Machine-learning estimates, not calculations

1. ZrO2 (space group P42/nmc), Re migration by the vacancy mechanism, tetragonal, on Zr's site, paired with a vacancy of Zr, charge -3: ML-r2SCAN migration enthalpy 3.47 eV
2. 4H-SiC, nearest-neighbor pair of a Ta atom occupying a Si site and Al on the C site: estimated HSE06 reaction energy gain for Al_C(-1) + Ta_Si(+1) → Al_C–Ta_Si(0) 1.13 eV